Learned estimates of DFT results (not calculations):

At the ML-DD-RSH-CAM level, an O vacancy defect (VO) in bismuth orthophosphate (space group No. 82) (remark: further charges may be stable) shows an ε(1+/0) − Ev of 3.4 eV.

At the ML-r²SCAN level, the (022̄1) facet of ScKTe₂ (space group No. 166) shows an ionization potential (IP) of 4.5 eV.

At the ML-r²SCAN level, PdGeSbO6 (space group C2/c) shows an electron band mass of 1.2 mₑ.

At the ML-r²SCAN+rVV10 level, the monolayer BiOI/Cu₃Au(111) interface shows a rigid work of separation of 0.5 J/m^2.

At the ML-r²SCAN+rVV10 with HSE06 band edges level, the MgWO₄(010) (P2/c)/CdZnTe₂(100) (P4̄m2) [zincblende (110)] heterojunction, coincidence cell 3 shows an Ev(film) - Ev(substrate) of -2.7 eV.

At the ML-HSE06 + spin-orbit coupling level, the GaP/In₀.₁₂₅Al₀.₈₇₅As₀.₃₇₅P₀.₆₂₅ heterojunction, coherently strained to (001)-oriented AlAs (remark: this method failed a lab check) shows an Ec(second layer) - Ec(first layer) of -0.1 eV.

At the ML-r²SCAN+rVV10 level, glassy Sn–W–Zn–O (24.3 at.% Sn, 5.5 at.% W, 2.6 at.% Zn and 67.6 at.% O) (remark: a learned potential made the glass) shows a modulus of elasticity in tension of 107 GPa.

At the ML-r²SCAN+rVV10 with HSE06 band edges level, Fm-3m SnF3(100) on R-3m LaSb5O12(10-14) shows an Ev(film) - Ev(substrate) of 0.5 eV.

At the ML-r²SCAN+rVV10 with HSE06 band edges level, Pt₃Sn(111) on top of SnO(001) (litharge type) shows a ΦBn of -0.2 eV.

At the ML-r²SCAN and HSE06 level, NbTaSrO₄ (space group No. 14) shows a static dielectric constant κ of 15.

According to ML-r²SCAN+rVV10 with HSE06 band edges, the CdTe(110) (F4̄3m)/CsPbCl₃(110) (Pm3̄m) heterojunction has an Ev(film) - Ev(substrate) of 0.3 eV.

At the ML-r²SCAN level, an isolated Ag solute atom in bcc cobalt metal shows a solution energy relative to the elemental solute of 1.8 eV.

According to ML-r²SCAN, the (116) facet of SnAgMg₆ (space group No. 123) has an E_surf of 0.7 J/m^2.

According to ML-r²SCAN, Ti₅PdSi₁₂O₃₆ (space group No. 5) has a bulk elastic modulus of 93 GPa.

According to ML-GW (G₀W₀@r²SCAN), Bi2ZrTe4Se (space group Pnma) has a predicted band gap Eg of 1.0 eV.

At the ML-r²SCAN+rVV10 with HSE06 band edges level, the MgI₂(0001) (P3̄m1)/P(010) (Cmce) heterojunction shows an Ev(film) - Ev(substrate) of -2.3 eV.